| Formula | Space group | Theory | Ionic part of the relative permittivity |
|---|---|---|---|
| CdInSbTe | Pca2₁ | ML-DFT (r2SCAN) | 2.84 |
| Tl₄S₃ | Pnma | ML-r2SCAN and HSE06 | 23.7 |
| Sr₂SiO₄ | I4/mmm | ML-DFT (r2SCAN) | 10.8 |
| K₄GdNp₃O₁₂ | C2/m | ML-r2SCAN+U and HSE06 | 12.4 |
| Sr4MgMnCu4S8 | I-42m | ML-DFT (r2SCAN) | 9.2 |
| CdPO₃ | P6₃ | ML-r2SCAN+U and HSE06 | 4.7 |
| La₃MnGaS₇ | P6₃ | ML-r2SCAN and r2SCAN+rVV10 | 11.4 |
| LiCs₃Ru₂O₆ | C2/m | ML-PBEsol+U | 6.7 |
| Cs₂Na₂IrO₄ | C2/m | ML-r2SCAN and HSE06 | 5.4 |
| Li₂SnF₆ | P321 | ML-DFT (r2SCAN) | 4.45 |
| Ba₂WO₃F₄ | Cc | ML-DFT (r2SCAN) | 11.5 |
| HgGa₄P₄Se | R3m | ML-DFT (r2SCAN) | 3.98 |
| LaMoSbO₆ | P-42₁m | ML-PBEsol+U | 17.1 |
| Sr₅As₃F | I4/mcm | ML-r2SCAN and r2SCAN+rVV10 | 15.7 |
| La₂O₃ | R-3 | ML-DFT (r2SCAN) | 14.7 |
| Li6Mo6HI18 | R-3m | ML-r2SCAN and HSE06 | 2.47 |
| BaCo(PS₄)₂ | C2 | ML-r2SCAN+U and HSE06 | 4.9 |
| Ce₂SrTeO₆ | I4/m | ML-r2SCAN and HSE06 | 19.4 |
| Ca₂InRuO₆ | Fm-3m | ML-r2SCAN and HSE06 | 24.9 |
| BaBiBSe4 | Cmm2 | ML-DFT (r2SCAN) | 21.3 |
| LiZn₃OsO₆ | R-3c | ML-r2SCAN and HSE06 | 13.9 |
| TbLu2GaS5 | P212121 | ML-DFT (r2SCAN) | 14.8 |
| Ti(CO₃)₂ | P2₁/c | ML-DFT (r2SCAN) | 14.8 |
| CeHfTh₃Ti₃O₁₆ | P-1 | ML-DFT (r2SCAN) | 27.2 |